# Surrogate-model predictions for known or invented materials

According to ML-r2SCAN, Eu2In9Pd3Ru6Sc9Zn22 [No. 1] has an interband part of Im ε(ω) at a photon energy of 2 eV of 22.
At the ML-r2SCAN level, Cu5MnP [No. 123] shows an interband part of Im ε(ω) at a photon energy of 2 eV of 18.
According to ML-r2SCAN, Mn2Mo3Rh [No. 123] has an interband part of Im ε(ω) at a photon energy of 2 eV of 34.
According to ML-r2SCAN, Si6Ta2V [No. 21] has an interband part of Im ε(ω) at a photon energy of 2 eV of 20.
At the ML-r2SCAN level, AgSnTb14 [No. 123] shows an interband part of Im ε(ω) at a photon energy of 2 eV of 17.
At the ML-r2SCAN level, Sc6As2P3S [C2/m] shows an interband part of Im ε(ω) at a photon energy of 2 eV of 12.
According to ML-r2SCAN, Al6FeInMgPd2 [No. 107] has an interband part of Im ε(ω) at a photon energy of 2 eV of 27.
At the ML-r2SCAN level, LuIrC [P42/mmc] shows an interband part of Im ε(ω) at a photon energy of 2 eV of 12.
At the ML-r2SCAN level, HfMg3Sc4 [No. 87] shows an interband part of Im ε(ω) at a photon energy of 2 eV of 17.
At the ML-r2SCAN level, Ba4Zn3In [Pmm2] shows an interband part of Im ε(ω) at a photon energy of 2 eV of 11.
According to ML-r2SCAN, BNTi3 [No. 11] has an interband part of Im ε(ω) at a photon energy of 2 eV of 19.
At the ML-r2SCAN level, Y4SiAs3 [P3m1] shows an interband part of Im ε(ω) at a photon energy of 2 eV of 9.